| Formula | Theory | Remark | φBn [eV] |
|---|---|---|---|
| graphite/monolayer PdSe2 | ML-r2SCAN+rVV10 with HSE06 band edges | this method failed a lab check | 0.99 |
| Nb (110)/monolayer HfSe2 | ML-r2SCAN+rVV10 with HSE06 band edges | this method failed a lab check | 0.23 |
| monolayer ZrS2 on ZrSiTe | ML-r2SCAN+rVV10 with HSE06 band edges | this method failed a lab check | 0.29 |
| TaN (100)/monolayer PtS2 | ML-r2SCAN+rVV10 with HSE06 band edges | this method failed a lab check | 1.13 |
| monolayer BiOCl on Ru(11-20) | ML-r2SCAN+rVV10 with HSE06 band edges | this method failed a lab check | -0.35 |
| monolayer BiOI on NiSi2(111) | ML-r2SCAN+rVV10 with HSE06 band edges | this method failed a lab check | -0.25 |
| Cu (100)/monolayer SnO | ML-r2SCAN+rVV10 with HSE06 band edges | this method failed a lab check | 1.59 |
| Fe (110)/monolayer MoSi2N4 | ML-r2SCAN+rVV10 with HSE06 band edges | this method failed a lab check | 0.33 |
| TiN (100)/monolayer α-In2Se3 (octahedral In down) | ML-r2SCAN+rVV10 with HSE06 band edges | this method failed a lab check | -0.55 |
| graphite/monolayer WSSe (Se side down) | ML-r2SCAN+rVV10 with HSE06 band edges | this method failed a lab check | 1.21 |
| PtTe/monolayer MoSSe (S side down) | ML-r2SCAN+rVV10 with HSE06 band edges | this method failed a lab check | 0.55 |
| monolayer TiS3 on MoSi2(110) | ML-r2SCAN+rVV10 with HSE06 band edges | this method failed a lab check | 0.16 |
| TiS2/monolayer SnO | ML-r2SCAN+rVV10 with HSE06 band edges | this method failed a lab check | 3.22 |
| Td-WTe2/monolayer Bi2Te3 | ML-r2SCAN+rVV10 with HSE06 band edges | this method failed a lab check | -0.25 |
| ZrTe2/monolayer ZrSe2 | ML-r2SCAN+rVV10 with HSE06 band edges | this method failed a lab check | 0.26 |
| Cd (10-10)/monolayer BiOI | ML-r2SCAN+rVV10 with HSE06 band edges | this method failed a lab check | -0.42 |
| Re (0001)/monolayer PtTe2 | ML-r2SCAN+rVV10 with HSE06 band edges | this method failed a lab check | 0.92 |
| monolayer phosphorene on Cu(110) | ML-r2SCAN+rVV10 with HSE06 band edges | this method failed a lab check | 0.44 |
| NbS2/monolayer MoSSe (Se side down) | ML-r2SCAN+rVV10 with HSE06 band edges | this method failed a lab check | 1.84 |
| 1T-TaSe2/monolayer PbI2 | ML-r2SCAN+rVV10 with HSE06 band edges | this method failed a lab check | 0.73 |
| TiN (110)/monolayer HfSe2 | ML-r2SCAN+rVV10 with HSE06 band edges | this method failed a lab check | 0.14 |
| monolayer GeS on Pt3Sn(111) | ML-r2SCAN+rVV10 with HSE06 band edges | this method failed a lab check | 1.18 |
| monolayer antimonene on NiAl(110) | ML-r2SCAN+rVV10 with HSE06 band edges | this method failed a lab check | 0.67 |
| ZrN (100)/monolayer MoTe2 | ML-r2SCAN+rVV10 with HSE06 band edges | this method failed a lab check | 0.40 |
| monolayer HfSe2 on Y(0001) | ML-r2SCAN+rVV10 with HSE06 band edges | this method failed a lab check | 0.17 |
| In (001)/monolayer PdSe2 | ML-r2SCAN+rVV10 with HSE06 band edges | this method failed a lab check | 0.65 |
| monolayer PtS2 on Ir(111) | ML-r2SCAN+rVV10 with HSE06 band edges | this method failed a lab check | 1.27 |
| Sc (0001)/monolayer α-In2Se3 (tetrahedral In down) | ML-r2SCAN+rVV10 with HSE06 band edges | this method failed a lab check | 0.42 |
| Ca2N/monolayer GeS | ML-r2SCAN+rVV10 with HSE06 band edges | this method failed a lab check | 0.94 |
| Sn (101)/monolayer MoSSe (S side down) | ML-r2SCAN+rVV10 with HSE06 band edges | this method failed a lab check | 0.38 |
| Sb (0001)/monolayer BiOI | ML-r2SCAN+rVV10 with HSE06 band edges | this method failed a lab check | -0.25 |
| monolayer PdS2 on TiN(110) | ML-r2SCAN+rVV10 with HSE06 band edges | this method failed a lab check | 0.86 |